Estimated by a model fitted to DFT

| crystal | symmetry | system | method | remark | result |
|---|---|---|---|---|---|
| α-GaN | - | Be interstitial next to a Li_i interstitial | surrogate HSE06 | shallow levels aren't counted | E(+3/+1) − E_VBM 2.88 eV |
| rhombohedral LaAlO3 | - | interstitial Cu paired with Zn on the La sublattice at nearest-neighbour distance | surrogate HSE06 | - | binding energy (attraction positive) for Zn_La(-1) + Cu_i(-1) → Zn_La–Cu_i(-2) 1.54 eV |
| β-Ga2O3 | C2/m | Cl on O's site next to Mo on Ga's site | ML-estimated HSE06 | - | fixed-charge binding energy (q = +3) -1.03 eV |
| monoclinic HfO2 | P21/c | Se_O-Ti_Hf complex | surrogate HSE06 | shallow levels aren't counted | -1/-2 level, VBM-referenced 5.22 eV |
| alpha-Al2O3 | R-3c | C occupying one O site in the first coordination shell of Te substituting for O | surrogate HSE06 | - | binding energy when E_F lies at the conduction band's bottom 0.93 eV |
| wurtzite AlN | - | Ge in place of one Al atom paired with P in place of one Al atom | estimated HSE06 | shallow levels aren't counted | -1/-3 ionization level above the VBM 5.31 eV |
| Si-I | - | Te in place of one Si atom beside a Mg_Si substitution | surrogate HSE06 | - | binding energy (positive if they attract) (Fermi level at the valence band's top) 1.38 eV |
| zinc-blende ZnS | - | Cl_S-Sc_Zn pair | estimated HSE06 | - | binding energy in the neutral charge state 1.14 eV |